Estimated by a model fitted to DFT

Q: What does estimated HSE06 give for the nearest-neighbour pair of the Sc-on-Si substitution and one Cr atom in an interstitial position in 4H-SiC (P63mc)?
A: The stabilization energy of the pair in Sc_Si(-1) + Cr_i(+1) → Sc_Si–Cr_i(0) is 1.1 eV.

Task: estimate the ML-estimated HSE06 result for a complex of a single Cl interstitial and one Zr atom in place of a host Al atom at nearest-neighbour separation in wurtzite AlN (P63mc) (remark: shallow levels aren't counted).
Answer: ε(-1/-2) above the valence band maximum 5.49 eV

Q: What does surrogate r2SCAN give for P migration by the vacancy mechanism in HfO2 (P21/c) (monoclinic, on O's site, paired with a vacancy of O, charge +3)?
A: The migration barrier is 2.42 eV.

Task: estimate the surrogate HSE06 result for Mg on Zr's site next to Nb on Zr's site in monoclinic ZrO2.
Answer: binding energy with pair and constituents neutral 2.46 eV

Q: What does ML-hybrid DFT (HSE06) give for vanadium in an interstitial position complexed with sodium in an interstitial position in silicon-I?
A: The pairing energy ($\mathrm{Na_{i}}^{1+}$ + $\mathrm{vanadium_{i}}^{0}$ + e⁻ → ($\mathrm{Na_{i}}$–$\mathrm{vanadium_{i}}$)$^{0}$, energy cost of separating the pair) is 0.57 eV.

Q: What does ML-HSE give for Be on Ga's site next to interstitial vanadium (V, which isn't a vacancy) in β-Ga2O3 (C2/m) (remark: shallow levels aren't counted)?
A: The (2+/+) CTL below the CBM is 1.55 eV.

Task: estimate the estimated HSE06 result for a complex of a fluorine atom occupying an oxygen site and an extra, interstitial chlorine atom in α-Al2O3.
Answer: binding energy for F_O(+1) + Cl_i(-1) → F_O–Cl_i(0) 1.29 eV

Q: What does ML-HSE06 give for one Fe atom in place of a host In atom in the first coordination shell of Al occupying one In site in c-In2O3 (remark: shallow levels aren't counted)?
A: The transition level for +1/0 relative to the VBM is 0.64 eV.

Q: What does ML-estimated HSE06 give for the F interstitial with an extra Fe atom between lattice sites as its nearest neighbour in wurtzite GaN (P63mc) (remark: shallow levels aren't counted)?
A: The +1/0 level relative to the VBM is 1.49 eV.

Q: What does ML-predicted HSE06 give for an interstitial Cu atom in the first coordination shell of an interstitial N atom in hexagonal La2O3 (P-3m1)?
A: The stabilization energy of the pair in Cu_i(-1) + N_i(-1) → Cu_i–N_i(-2) is 0.41 eV.

Q: What does surrogate HSE06 give for one Al atom in place of a host Sn atom with I substituting for O as its nearest neighbour in litharge-type SnO?
A: The binding energy of the complex formed via Al_Sn(-1) + I_O(+1) → Al_Sn–I_O(0) is 0.72 eV.

Task: estimate the ML-HSE06 result for the 1NN complex of Zr on the Si sublattice with Ni at an interstitial site in Si2N2O (Cmc21) (remark: shallow levels aren't counted).
Answer: +2/+1 level, VBM-referenced 0.27 eV